In place of calculations or measurements, all entries below give a machine-learned model's estimate of what the named method would yield. Some random noise has been added.

ML-estimated r2SCAN+rVV10 | CrB-type VB(111) covered first with 5.7 atoms/nm² of N and then with TiN(001) (remark: this method has passed no lab check, and failed one on pairs that react) | interfacial work of separation | 1.56 J/m2
[ML-estimated HSE06] The defect-pair binding energy for P substituting for Si and Re substituting for Si on neighbouring sites in SiGe (F-43m) (remark: all defects neutral) is about 1.24 eV.
The ML-estimated HSE06 value of the binding energy (drop in energy from two distant neutral defects to one neutral pair) for one Ru atom in place of a host Al atom paired with a single Se atom replacing N at nearest-neighbour distance in AlN (P63mc) is 2.10 eV.
Evaluating the neutral binding energy (referenced to the two isolated neutral defects, positive if pairing is favoured) for diamond containing P substituting for C and a single F interstitial as nearest neighbours with ML-estimated HSE06 gives about 4.1 eV.
ML-estimated HSE06 | the first-neighbour pair formed by one S atom in an interstitial position and one Li atom in an interstitial position in In2O3 | neutral complex binding energy | 1.4 eV
If ML-estimated HSE06 is used for the first-neighbour pair formed by Ni at a site normally held by Ti and the Ru_i defect in tetragonal SrTiO3, the resulting binding energy (cost of moving the two defects far apart, all species neutral) is 4.3 eV.
